crystal & functional & remark & density [g/cm^3] \\
\hline
glassy gallium zinc phosphorus oxide (Ga$_{0.6}$Zn$_{0.33}$P$_{0.07}$O$_{1.405}$) & ML-r2SCAN+rVV10 & a learned potential made the glass & 5.00 \\
glassy indium silicon germanium oxide (In$_{0.57}$Si$_{0.24}$Ge$_{0.19}$O$_{1.715}$) & ML-r2SCAN+rVV10 & a learned potential made the glass & 5.31 \\
glassy silicon phosphorus barium oxide (Si$_{0.54}$P$_{0.28}$Ba$_{0.18}$O$_{1.96}$) & ML-r2SCAN+rVV10 & a learned potential made the glass & 2.98 \\
melt-quenched amorphous W-Ta-Ni (30 at.% Ta and 13 at.% Ni, balance W) & ML-DFT-r2SCAN & a learned potential made the glass & 16.63 \\
glassy silicon boron aluminum oxide (Si$_{0.56}$B$_{0.38}$Al$_{0.06}$O$_{1.78}$) & ML-r2SCAN+rVV10 & a learned potential made the glass & 2.08 \\
glassy Se-S-Sn-Ga (25 at.% S, 5 at.% Sn and 4 at.% Ga, balance Se) & ML-r2SCAN+rVV10 & a learned potential made the glass & 3.83 \\
glassy Al-Pb-O (cation ratio Al:Pb = 90:10) & ML-r2SCAN+rVV10 & a learned potential made the glass & 3.87 \\
glassy Al$_{31.5}$Y$_{9.9}$Sc$_{3.6}$O$_{30.3}$N$_{24.8}$ & ML-r2SCAN+rVV10 & a learned potential made the glass & 3.69 \\
glassy S-Ge-Se-Te (16 at.% Ge, 15 at.% Se and 13 at.% Te, balance S) & ML-r2SCAN+rVV10 & a learned potential made the glass & 3.30 \\
glassy IGTO (Sn:Ga:In = 40:37:23) & ML-r2SCAN+rVV10 & a learned potential made the glass & 6.27 \\
amorphous Ni41P34Mo25 & ML-DFT-r2SCAN & a learned potential made the glass & 7.68 \\
amorphous In36Zr49Ag15 & ML-DFT-r2SCAN & a learned potential made the glass & 7.53 \\